Machine-learning estimates, not calculations

{"compound": "diamond", "system": "Al_C-K_i complex", "method": "ML-HSE06", "binding energy with the Fermi level at the conduction band's bottom [eV]": 1.25}
{"compound": "HfSiO4", "space_group": "I41/amd", "system": "Ba occupying one Si site and Ge at a site normally held by Hf on neighbouring sites", "method": "ML-estimated HSE06", "binding energy with pair and constituents neutral [eV]": 1.6}
{"compound": "alpha-Al2O3", "space_group": "R-3c", "system": "zirconium at an aluminum site paired with a C_i interstitial", "method": "surrogate HSE06", "binding energy (attraction positive) for Zr_Al(+1) + C_i(+4) → Zr_Al–C_i(+5) [eV]": -1.64}
{"compound": "BN", "space_group": "F-43m", "system": "O-on-N substitution and the Ni_i defect on neighbouring sites", "method": "ML-estimated HSE06", "binding energy (positive if they attract) (O_N(-1) + Ni_i(0) → O_N–Ni_i(-1)) [eV]": 2.8}
{"compound": "bixbyite In2O3", "space_group": "Ia-3", "system": "Te substituting for O in the first coordination shell of the V_In defect", "method": "ML-estimated HSE06", "binding energy of the neutral pair [eV]": 4.06}
{"compound": "m-HfO2", "system": "P on Hf's site next to S on O's site", "method": "ML-HSE06", "reaction energy gain for P_Hf(-1) + S_O(0) → P_Hf–S_O(-1) [eV]": 1.41}
{"compound": "CuAu-I ordered InGaAs2", "space_group": "P-4m2", "system": "nearest-neighbor pair of a V_Ga vacancy and Mg in place of one Ga atom, an ordered alloy", "method": "estimated HSE06", "E_B (neutral) [eV]": 0.32}
{"compound": "fluorite CaF2", "system": "C_Ca substitutional defect adjacent to an interstitial O atom", "method": "ML-estimated HSE06", "defect-pair binding energy for C_Ca(+2) + O_i(-1) → C_Ca–O_i(+1) [eV]": 2.3}